These calculated values have been blurred a little, so none is exact.

For Bi in place of N at the interface of AlN on GaN(0001) (2.85×10¹⁴ per cm²), we find the approximate DFT-HSE06 energy for N-site substitution in the AlN interior with respect to the main interfacial site to be about 1.82 eV.
According to approximate DFT-HSE06, the trap level E_t − E_v (2+/0) for the Sn(Ga)–V(Ga) complex in β-gallium sesquioxide (remark: Sn_Ga–v_Ga(+2) can rearrange into a lower defect; the host may rearrange around Sn_Ga–v_Ga(+2); Sn_Ga–v_Ga can rearrange into a lower defect) equals about 1.35 eV.
The pairing energy for (Ta(Hf)–Zr(Hf)) (q = -4) formed from Ta(Hf) (q = -4) + Zr(Hf) (q = 0) (energy released on pairing) for the Ta(Hf)–Zr(Hf) complex in ferroelectric orthorhombic hafnium(IV) oxide (remark: some electrons of Ta_Hf–Zr_Hf(-4) may be the host's own; some electrons of Ta_Hf(-4) may be the host's own), according to approximate DFT-r2SCAN, is 0.4 eV.
Result for Al on Ti's site next to a vacancy of Sr in tetragonal SrTiO3 (I4/mcm) (remark: sensitive to the host's soft mode; the perfect host can distort, which the reference lacks; the host may rearrange around Al_Ti–v_Sr(0); the host may rearrange around v_Sr(0)), approximate DFT-HSE06 level, pairing energy for neutral pair from neutral constituents (energy released on pairing): about 1.0 eV.
Q: What is the approximate DFT-r2SCAN migration energy in the (0 0 1) plane for interstitial hydrogen (H(i)) diffusion in bulk 2H-tungsten(IV) selenide (P63/mmc, q = +1)? A: about 1.03 eV.
For the RhO2–3C-SiC(110) interface (remark: this method failed its lab check), the approximate r2SCAN with HSE06 band edges Schottky barrier height for holes is about 1.71 eV.
For the Mg(Hf)–Si(Hf) complex in m-hafnium(IV) oxide, the pairing energy for (Mg(Hf)–Si(Hf)) (q = -2) formed from Mg(Hf) (q = -2) + Si(Hf) (q = 0) (energy released on pairing) at the approximate DFT-HSE06 level of theory is about 0.8 eV.
For migration of the S(O)–V(O) pair in wurtzite zinc monoxide (P63mc, q = +2), approximate DFT-r2SCAN gives the upper bound to the energy barrier for migration in three dimensions as about 1.11 eV.
With exchange and correlation described by approximate r2SCAN+rVV10 with HSE06 band edges, the Schottky barrier height for holes for cubic ZrO2(111) contacted by ZrW2(111) (remark: this method failed a lab check: a barrier's change between two metals on one substrate) is about 3.90 eV.
At the approximate DFT-r2SCAN level, the upper bound on the migration barrier in the (0 1 0) plane for interstitial tantalum (Ta(i)) diffusion in polar orthorhombic hafnium(IV) oxide (Pca21, q = +2, unpaired electrons: 1) (remark: r2SCAN's barrier changed by +0.33 eV from the smaller supercell to the larger, so it may not be converged in the cell's size) is about 2.63 eV.
Next is Be on Ga's site next to Ge on Ga's site in wurtzite GaN (P63mc), where approximate DFT-HSE06 puts the pairing energy for Fermi energy at mid-gap (energy released on pairing) at about 0.90 eV.
Going by approximate DFT-r2SCAN, the ΔE_seg (bulk Ge → interface) for N substituting for Ge or Si at the Ge/Si(110) heterointerface (1.59×10¹⁴ per cm²) (remark: another sort of site lies lower) should be -0.64 eV.
Approximate r2SCAN+rVV10 with HSE06 band edges Schottky barrier height for holes for single-layer MoS2/Ag(110) (remark: this method failed a lab check: a barrier's change between two contacts, against spectra): 1.81 eV.
